Estimates from a network trained on simulations for possibly hypothetical materials.

tetragonal SrY₂TeO₅ (space group P4/mbm) | ML-DFT-r2SCAN | estimated gap slope with log volume: -0.6 eV
rhombohedral LaAcAsTe (space group R3m) | ML-r2SCAN+rVV10 | sunlight absorbed by an opaque piece: 64 %
CaI2 (space group P-3m1) | ML-r2SCAN+rVV10 and r2SCAN | highest polar longitudinal frequency: 226 cm-1
I4/mmm SnF4(001) on Ia-3 Lu2O3(110) | ML-r2SCAN+rVV10 with HSE06 band edges | conduction offset (film less substrate): -4.1 eV
tetragonal Co₄ZrAl₅ (space group P4/mmm) | ML-DFT-r2SCAN | cohesive energy: 4.8 eV/atom
orthorhombic GaTeBr (space group Pnnm) | ML-r2SCAN+rVV10 | zero point energy: 24 meV/atom
tetragonal GeCdGa₂As₄ (space group I4̄) | ML-r2SCAN+rVV10 | distance to the next valence band: 0.00 eV
Pb(111)/C(0001) (graphite structure) interface | ML-r2SCAN+rVV10 | spacing: 3.6 Å
Tm(FCO2)3 (space group R3m) | ML-DFT-r2SCAN | largest thickness coupling k2: 1.9 %
monoclinic In₃Ag₂Au₆ (space group C2/m) | ML-DFT-r2SCAN (remark: probably metallic, and in good metals electrons carry most of the heat) | minimum lattice thermal conductivity: 0.40 W/(m K)
orthorhombic V₇Sn₃C₂ (space group Cmmm) | ML-DFT-r2SCAN | estimated band gap with spin-orbit coupling: 0.0 eV
monoclinic BeZrNb₂O₈ (space group P2) | ML-DFT-r2SCAN | highest polar longitudinal frequency: 948 cm-1